Neither calculated nor measured, every value below is a machine-learned model's estimate of what the named method would find. Some random noise has been added.

According to estimated r2SCAN meta-GGA, the segregation energy (final minus initial energy as the dopant leaves the semiconductor interior for the best interface site) for selenium occupying one Si site in the interfacial region of Sr (fcc)/SiGe(001) (remark: an idealized interface) equals -3.8 eV.
The estimated r2SCAN meta-GGA result for the segregation energy (final minus initial energy as the dopant leaves the semiconductor interior for the best interface site) of a substitutional beryllium atom at an interface site in the Nb2Se3/Si(110) stack (remark: an idealized interface) is -1.8 eV.
The segregation energy per dopant atom for the scandium interstitial where Mo3Si (A15) meets Si(110) (remark: an idealized interface), according to estimated r2SCAN meta-GGA, is -2.62 eV.
We consider an interstitial fluorine atom sitting between the Er (hcp) film and the Si(001) surface (remark: an idealized interface), for which the estimated r2SCAN meta-GGA segregation energy is -4.2 eV.
Within estimated r2SCAN meta-GGA, the interfacial segregation energy (energy at the preferred interface site, taking the semiconductor interior as zero) for one beryllium atom in place of a host Ge atom at the junction of Sc and Ge(001) (remark: an idealized interface) comes to -1.5 eV.
Result for nitrogen on a host lattice site at the Si(001) face beneath a layer of CaGe (CrB type) (remark: an idealized interface), estimated r2SCAN meta-GGA level, interfacial segregation energy (energy at the preferred interface site, taking the semiconductor interior as zero): about -1.4 eV.
Within the estimated r2SCAN meta-GGA approximation, the segregation energy (minimum dopant energy over interface sites minus its energy within the semiconductor) for selenium occupying one Ge site at the interface between Cr and Ge(001) (remark: an idealized interface) takes the value about -2.8 eV.
